Output of a DFT surrogate:

cubic Au (111)/tetragonal Sr2ZnN2 (001) interface, coincidence cell 3
functional: ML-r2SCAN+rVV10 with HSE06 band edges
remark: this method failed a lab check
electron barrier: 1.30 eV

Fm-3m Ca(100) on R3m BaTiO3(11-20)
functional: ML-r2SCAN+rVV10 with HSE06 band edges
remark: this method failed a lab check
electron barrier: 0.24 eV

orthorhombic Co2Si (101)/cubic BAs (110) interface
functional: ML-r2SCAN+rVV10 with HSE06 band edges
remark: this method failed a lab check
electron barrier: 1.28 eV

orthorhombic NiB (010)/rhombohedral NaScO2 (10-14) interface
functional: ML-r2SCAN+rVV10 with HSE06 band edges
remark: this method failed a lab check
electron barrier: 2.95 eV

tetragonal RuO2 (100)/tetragonal RbAgO (110) interface
functional: ML-r2SCAN+rVV10 with HSE06 band edges
remark: this method failed a lab check
electron barrier: 2.09 eV

I4/mmm NbPd3(112) on P63mc InN(0001)A
functional: ML-r2SCAN+rVV10 with HSE06 band edges
remark: this method failed a lab check
electron barrier: -0.48 eV

hexagonal Ti3Al (0001)/rhombohedral MgPSe3 (0001) interface
functional: ML-r2SCAN+rVV10 with HSE06 band edges
remark: this method failed a lab check
electron barrier: 1.75 eV

hexagonal NbN (10-10)/cubic Sc4C3 (100) interface
functional: ML-r2SCAN+rVV10 with HSE06 band edges
remark: this method failed a lab check
electron barrier: 0.84 eV